cubic calcium scandium oxide (CaSc₂O₄) (No. 227), Ca vacancy defect (VCa), growth conditions most conducive to defect formation | ML-r2SCAN with HSE06 band edges (remark: further charges may be stable) | defect formation energy of the -1 charge state for E_F at the valence band edge: 5.45 eV
orthorhombic Ca₄BiNTe (No. 63), evaluated at temperature T = 300 K | ML-DFT (r2SCAN) | 100 × τ_4ph⁻¹/τ_total⁻¹ for heat-carrying modes: 8.3
AlF₃(011̄2) (R3̄c)/HfO₂(010) (Pbca) | ML-r2SCAN+rVV10 with HSE06 band edges | barrier height for electrons going from HfO₂ to AlF₃: 2.03 eV
monoclinic intermetallic LaMg₂Ga₆Pt₆ (No. 10) | ML-DFT (r2SCAN) | solar energy absorption of an opaque layer: 36.1 %